Estimates for ideal, clean interfaces

Ti$_2$AlN(10$\bar{1}$0)/RuAl$_2$(111) junction
functional: ML-predicted r2SCAN+rVV10
remark: this method failed a lab check: work of separation
work of separation: 1.7 J/m²

Sn(101)/InF$_3$(01$\bar{1}$2) junction
functional: ML-predicted r2SCAN+rVV10
remark: this method failed a lab check: work of separation
work of separation: 0.8 J/m²

Co(0001)/rutile-structured IrO$_2$(110) stack
functional: ML-predicted r2SCAN+rVV10
remark: this method has passed no lab check, and failed one on pairs that react
work of separation: 3 J/m²

Fd-3m NdPt2(110) on Fm-3m Ba2MgWO6(110)
functional: ML-predicted r2SCAN+rVV10
remark: this method failed a lab check: work of separation
work of separation: 1.9 J/m²

TiSi$_2$(021) [Cmcm]/Ni$_2$Ge(001) junction
functional: ML-predicted r2SCAN+rVV10
work of separation: 3.9 J/m²

Tc(0001)/VB$_2$(10$\bar{1}$2) junction
functional: ML-predicted r2SCAN+rVV10
work of separation: 4.7 J/m²

I4/m Ti5Te4(100) on P4/mmm TiAl(110)
functional: ML-predicted r2SCAN+rVV10
work of separation: 1 J/m²

Fe(100)/GeAsSe(001) junction
functional: ML-predicted r2SCAN+rVV10
remark: this method failed a lab check: work of separation
work of separation: 1.7 J/m²

P6/mmm NbAu2(10-10) on Pnnm NiSb2(101)
functional: ML-predicted r2SCAN+rVV10
work of separation: 2.9 J/m²

Pm-3m LaPb3(110) on Fm-3m LiI(110)
functional: ML-predicted r2SCAN+rVV10
remark: this method failed a lab check: work of separation
work of separation: 0.4 J/m²

LiZnN(110)/Ca$_2$Ge(100) junction
functional: ML-predicted r2SCAN+rVV10
work of separation: 1.4 J/m²

Pt(001)/rock salt-structured TiN(110) stack
functional: ML-predicted r2SCAN+rVV10
remark: this method has passed no lab check, and failed one on pairs that react
work of separation: 3.8 J/m²